Estimated by a model fitted to DFT

ML-estimated HSE06 run on rutile SnO2, calcium substituting for tin paired with nitrogen at an oxygen site (remark: shallow levels aren't counted) finished: energy of the +4/+3 transition above the valence band top = 0.6 eV
ML-predicted HSE06 run on tetragonal SrTiO3 in I4/mcm, C on O's site next to interstitial vanadium (V, which isn't a vacancy) (remark: shallow levels aren't counted) finished: transition level ε(2+/5+) measured from the VBM = 2.46 eV
ML-HSE06 run on rutile GeO2, Cu atom at an interstitial site beside S at an O site (remark: shallow levels aren't counted) finished: location of ε(+2/+1) above the valence band edge = 1.8 eV
surrogate HSE06 run on ZB InP, complex of an indium atom occupying a phosphorus site and titanium replacing an indium atom (remark: shallow levels aren't counted) finished: thermodynamic 0/-1 level above the valence band = 0.86 eV
surrogate HSE06 run on wurtzite GaN, O interstitial and one Sc atom in place of a host Ga atom side by side (remark: shallow levels aren't counted) finished: +1/0 thermodynamic level (from VBM) = 0.32 eV
ML-HSE06 run on HfZrO4 in Pc, nearest-neighbour configuration of substitutional W on the Zr site and a vacant Hf site, an ordered alloy (remark: shallow levels aren't counted) finished: -4/-5 level, VBM-referenced = 5.32 eV
estimated HSE06 run on monoclinic HfO2, Y substituting for Hf adjacent to the Ni_i defect (remark: shallow levels aren't counted) finished: -1/-2 thermodynamic level (from VBM) = 5.51 eV
ML-predicted HSE06 run on zinc-blende SiGe, substitutional Al on the Si sublattice next to a F_Si substitution, an ordered alloy (remark: shallow levels aren't counted) finished: 0/-1 ionization level above the VBM = 0.9 eV
ML-estimated HSE06 run on β-Ga2O3 in C2/m, Mo on Ga's site next to Mo on Ga's site (remark: shallow levels aren't counted) finished: thermodynamic charge transition level (+2/+1) from the valence band = 2.72 eV
surrogate HSE06 run on α-quartz SiO2, single Y atom replacing Si adjacent to a single C interstitial (remark: shallow levels aren't counted) finished: thermodynamic -1/-3 level above the valence band = 6.5 eV
ML-predicted HSE06 run on wurtzite ZnO, complex of Sn substituting for Zn and Mn occupying one Zn site at nearest-neighbour separation (remark: shallow levels aren't counted) finished: transition level for +3/+2 relative to the VBM = 0.06 eV
ML-HSE06 run on rutile TiO2, Al on Ti's site next to Zr on Ti's site (remark: shallow levels aren't counted) finished: transition level above valence band (0/-1) = 0.37 eV
surrogate HSE06 run on sapphire (Al2O3), Sn_Al-Zr_Al complex (remark: shallow levels aren't counted) finished: ε(-1/-2) above the valence band maximum = 7.46 eV
ML-predicted HSE06 run on bulk 2H-WSe2, F on Se's site next to Sn on W's site (remark: shallow levels aren't counted) finished: (0/-1) level measured from the valence band maximum = 0.2 eV
estimated HSE06 run on fluorite CaF2, nearest-neighbor pair of Ti on the Ca site and a N atom occupying a F site (remark: shallow levels aren't counted) finished: 0/-1 level relative to the VBM = 6.19 eV
ML-estimated HSE run on C in Fd-3m, vanadium (V, which isn't a vacancy) on C's site next to interstitial Co (remark: shallow levels aren't counted) finished: (-/0) thermodynamic transition level above the valence band edge = 4.78 eV